We used a machine-learned model to estimate what the named method would give for every value below; these are not calculations or measurements. Some random noise has been added.

Our estimated HSE estimate of the vacancy-dopant cluster binding energy (amount by which the neutral cluster lies below all its isolated neutral parts) for a vacancy decorated with two B and one Al on adjacent substitutional sites in Si (silicon) is about 2.3 eV.
In estimated HSE, the binding energy (positive if they attract) (between neutral defects) associated with the In_Si-Se_Ge associate in zincblende SiGe (atomically ordered alloy) is 2.21 eV.
The value we adopt for the estimated HSE pairing energy (energy cost of separating the pair) for neutral defects of the complex formed by Hf at the Si position and Br at the Ge position in zinc-blende SiGe (F4̄3m, alloy with ordered site occupancy) is 2.12 eV.
Entry for Cr on Si's site next to Y on Ge's site in zinc-blende SiGe (F-43m, an ordered alloy): estimated HSE binding energy (positive if they attract) (between neutral defects) = 2.2 eV.
For the interstitial detachment energy (cost of moving the added interstitial far from the cluster, all species neutral) for diamond-cubic Ge containing an interstitial vanadium atom attached to a vacancy decorated with one Be on adjacent substitutional sites, the estimated HSE value is about 3.4 eV.
Using estimated HSE, we find that the trapping energy (energy released when the neutral cluster binds one more neutral interstitial) for the complex formed when an extra N atom between lattice sites joins the dopant-decorated vacancy GaV in diamond cubic silicon (Fd3̄m, no. 227) is about 4.6 eV.
The value we adopt for the estimated HSE binding energy (positive if they attract) (between neutral defects) of a Bi–Au defect pair (Bi_Ge–Auᵢ) in zinc-blende SiGe (F-43m, an ordered alloy) is 0.2 eV.
